Machine-learning estimates

1. HfAsO3N (P41): ML-HSE06 predicted bandgap energy 4.38 eV
2. P6_3mc InN (10-10) deposited on P2_1/c Ca3WO6 (001): ML-r2SCAN+rVV10 with HSE06 band edges valence band offset ΔEv (positive if lower in the substrate) 2.10 eV
3. C2O6Ti (R-3): ML-r2SCAN formation enthalpy -2.00 eV per atom
4. Al3F17Sn2 (C2): ML-r2SCAN ε_inf 2.10
5. Ag3Al2InTe6 (I-4): ML-HSE06 predicted bandgap energy 1.67 eV
6. Cs2Hf2I4S6SeTe (Pm), temperature: 300: ML-r2SCAN mean κ_lat at room temperature with no phonon–isotope scattering (r2SCAN phonon BTE) 0.296 W m⁻¹ K⁻¹
7. a-Sm0.5Si0.5O1.27N0.32 on top of WSe2 monolayer: ML-r2SCAN with hybrid band edges (remark: a learned potential made the glass; this method failed a lab check; 4f levels left out) electron barrier height 2.18 eV
8. MoAs2 (C2/m), (20-1) surface: ML-RPBE nitrogen adsorption energy calculated with the RPBE functional 0.95 eV